Note: every value here is a machine-learned estimate of the named method's result; none was calculated or measured. Some random noise has been added.

With exchange and correlation described by surrogate HSE06, the pair binding energy (energy of the isolated neutral defects minus that of the neutral pair) for bixbyite In2O3 with a single P atom replacing O sitting right next to the Al interstitial is about 1.7 eV.
The surrogate HSE06 prediction for the pairwise binding energy of the Li_i defect and an extra Zn atom between lattice sites on neighbouring sites in La2O3 (remark: all defects neutral) is 1.3 eV.
Checked the surrogate HSE06 pairing energy (isolated neutral defects minus neutral pair, positive if bound) for silicon containing the Mg-on-Si substitution and one Al atom in an interstitial position as nearest neighbours and got 2.5 eV.
For the interface between TiAl(101) and tetragonal zirconia-type HfO2(101) containing an amount of S equivalent to 1/4 ML (remark: not checked against measurements), the surrogate r2SCAN work of separation is about 0.5 J/m2.
The value we adopt for the surrogate r2SCAN segregation energy (minimum dopant energy over interface sites minus its energy within the semiconductor) of the P_Si substitutional defect at the Si(001) face beneath a layer of amorphous HfSiO4 (remark: an idealized interface; a learned potential made the glass) is about -0.76 eV.
